Machine-learning estimates, not calculations

film of cubic ScAl3(110) on tetragonal Ta5Si3(110) by estimated r²SCAN+rVV10 -> separation work 3.4 J/m²
film of cubic KBr(100) on cubic AlP(110) by estimated r²SCAN+rVV10 -> separation work 0.3 J/m²
Fm-3m PtIn2(111) on Pnma Sb2S3(100) by estimated r²SCAN+rVV10 (remark: this method failed a lab check: work of separation) -> separation work 0.5 J/m²
film of tetragonal Sn(100) on CsCl-type PrCd(110) by estimated r²SCAN+rVV10 -> separation work 1.7 J/m²
film of hexagonal TaSi2(10-10) on bcc Mo(100) by estimated r²SCAN+rVV10 -> separation work 5.1 J/m²
film of bcc V(100) on rhombohedral Ti8C5(01-12) by estimated r²SCAN+rVV10 -> separation work 4.9 J/m²
Pm-3m Ti3AlN(100) on I4/mmm SnF4(001) by estimated r²SCAN+rVV10 (remark: this method failed a lab check: work of separation) -> separation work 4.1 J/m²
film of cubic LaB6(111) on cubic YB6(111) by estimated r²SCAN+rVV10 -> separation work 3.4 J/m²
film of hexagonal Re(10-11) on L21 Co2FeAl(110) by estimated r²SCAN+rVV10 -> separation work 5.3 J/m²
film of hexagonal BeO(11-20) on cubic NbRuSb(110) by estimated r²SCAN+rVV10 -> separation work 0.7 J/m²
film of delafossite PtCoO2(01-12) on orthorhombic OsP2(101) by estimated r²SCAN+rVV10 (remark: this method failed a lab check: work of separation) -> separation work 2.3 J/m²
Fm-3m HgPo(100) on Fd-3m Si(100) by estimated r²SCAN+rVV10 (remark: this method failed a lab check: work of separation) -> separation work 1.5 J/m²
film of C15 ZrW2(110) on bcc Nb(110) by estimated r²SCAN+rVV10 -> separation work 4.6 J/m²
P-3m1 AgScSe2(10-10) on Pbca HfO2(001) by estimated r²SCAN+rVV10 -> separation work 1.2 J/m²
film of cubic BaNbO3(100) on TaN(10-10) [P-6m2] by estimated r²SCAN+rVV10 -> separation work 2.3 J/m²
Pm-3m NbIr3(110) on R-3m RbNdO2(10-14) by estimated r²SCAN+rVV10 (remark: this method failed a lab check: work of separation) -> separation work 1.5 J/m²